Al0.3125Ga0.6875As/GaAs0.8125P0.1875 on InP(001) / ML-HSE06 + SOC (remark: this method failed a lab check) / electron barrier from the first layer into the second -0.2 eV
GaP0.8125Sb0.1875/In0.5625Ga0.4375P on In0.05Ga0.95As(001) / ML-HSE06 + SOC (remark: this method failed a lab check) / electron barrier from the first layer into the second -0.1 eV
InP₁₋ₓSbₓ (x = 0.0625)/InₓAl₁₋ₓP (x = 0.8125) heterostructure grown on InAs(110) / ML-HSE06 + SOC (remark: this method failed a lab check) / electron barrier from the first layer into the second 0.2 eV
Hg₀.₂₅Mg₀.₇₅S₀.₆₈₇₅Te₀.₃₁₂₅/ZnTe heterostructure grown on GaAs(001) / ML-HSE06 + SOC (remark: this method failed a lab check) / electron barrier from the first layer into the second 0.9 eV
Si₁₋ₓSnₓ (x = 0.09375)/AlAs heterostructure grown on GaAs(001) / ML-HSE06 + SOC (remark: this method failed a lab check) / electron barrier from the first layer into the second 0.4 eV
AlₓGa₁₋ₓAs (x = 0.0625)/AlP heterostructure grown on GaAs(001) / ML-HSE06 + SOC (remark: this method failed a lab check) / electron barrier from the first layer into the second -0.4 eV
GaN/In0.1875Al0.5Ga0.3125N on ZnO(0001) / ML-HSE06 + SOC (remark: this method failed a lab check) / electron barrier from the first layer into the second 0.1 eV
Zn₀.₄₃₇₅Cd₀.₅₆₂₅Se₀.₄₃₇₅Te₀.₅₆₂₅/CdS heterostructure grown on MgSe₀.₅₆₂₅Te₀.₄₃₇₅(001) / ML-HSE06 + SOC (remark: this method failed a lab check) / electron barrier from the first layer into the second -0.4 eV
InAs0.9375Sb0.0625/Cd0.8125Mg0.1875S0.875Se0.125 on In0.5625Ga0.4375As(001) / ML-HSE06 + SOC (remark: this method failed a lab check) / electron barrier from the first layer into the second 0.5 eV
Si0.375Ge0.625/GaAs0.75Sb0.25 on Cd0.625Mg0.375S(110) / ML-HSE06 + SOC (remark: this method failed a lab check) / electron barrier from the first layer into the second 0.1 eV
AlₓGa₁₋ₓAs (x = 0.75)/Cd₀.₄₃₇₅Mg₀.₅₆₂₅S₀.₃₇₅Se₀.₆₂₅ heterostructure grown on In₀.₁₂₅Al₀.₈₇₅As(110) / ML-HSE06 + SOC (remark: this method failed a lab check) / electron barrier from the first layer into the second -0.5 eV
InP₁₋ₓSbₓ (x = 0.0625)/InₓAl₁₋ₓAs (x = 0.0625) heterostructure grown on AlP(001) / ML-HSE06 + SOC (remark: this method failed a lab check) / electron barrier from the first layer into the second 0.2 eV
MgSe₁₋ₓTeₓ (x = 0.1875)/MgSe heterostructure grown on InP(001) / ML-HSE06 + SOC (remark: this method failed a lab check) / electron barrier from the first layer into the second 0.0 eV
AlAs₁₋ₓSbₓ (x = 0.25)/GaAs heterostructure grown on GaAs(110) / ML-HSE06 + SOC (remark: this method failed a lab check) / electron barrier from the first layer into the second 0.1 eV
AlₓGa₁₋ₓAs (x = 0.3125)/HgₓZn₁₋ₓS (x = 0.625) heterostructure grown on GaAs(001) / ML-HSE06 + SOC (remark: this method failed a lab check) / electron barrier from the first layer into the second -1.2 eV
In0.125Ga0.875As0.4375P0.5625/In0.5625Al0.4375P on GaAs(001) / ML-HSE06 + SOC (remark: this method failed a lab check) / electron barrier from the first layer into the second 0.0 eV